an ML model of a dielectric-dependent hybrid+SOC gives PbSn0.5Ti0.5O3/BiLuO3 on LaGaO3(001) (remark: this method failed a lab check) an electron barrier from the first layer into the second of 0.87 eV. ML-r2SCAN with HSE06's shift gives melt-quenched amorphous Ca₄₅Ge₁₁Se₄₄ (remark: a learned potential made the glass; this method failed a lab check) an estimated Tauc gap of 2.31 eV. ML-r2SCAN predicts that InMgSr₆ [I4/mmm] has a plasma frequency of 2.74 eV. ML-RPBE gives the (10-11) facet of C₂Mo₃ [R-3m] an adsorption energy of N by RPBE of -1.02 eV. ML-r2SCAN+rVV10 gives BaBi₂CsEu₂ [P4mm] a mean electron mass of 0.50 m_e. ML-r2SCAN predicts that Rb2GeW3O12 [C2] has a static permittivity of 20.4. ML-r2SCAN+rVV10 gives the neutral v_Te defect in BiCs₃Te₃ [C2/c] (Te-rich limit) a defect formation energy of 1.71 eV. ML-r2SCAN+rVV10 gives Cd₃Cu₂S₁₅Se₂ [Ama2] a bulk modulus of 25.8 GPa. ML-r2SCAN with hybrid band edges predicts that amorphous Mg0.6Hf0.4O1.4 on GaN (remark: a learned potential made the glass; this method failed a lab check) has an electron barrier of 1.58 eV. ML-r2SCAN+rVV10 gives AlGa₃Mg₆N₈ [P-1] an energy of formation of -0.90 eV/atom. ML-r2SCAN gives Na2CaThSe4 [P2/m] an estimated band gap of 2.31 eV. ML-HSE06 with spin-orbit coupling gives Mg3MnTe4 [P-43m] an estimated band gap of 2.95 eV.